| Compound | Symmetry | Functional | Estimated bandgap energy [eV] |
|---|---|---|---|
| BaTl3Cu4AgSe14 | P1 | ML-r2SCAN+rVV10 | 0.3 |
| InPaO4 (indium protactinium oxide) | I41/amd | ML-r2SCAN | 2.9 |
| Ca9Sb2S6 | Pnma | ML-r2SCAN | 1.0 |
| BiPtRhIrO6 | C2 | ML-r2SCAN | 0.0 |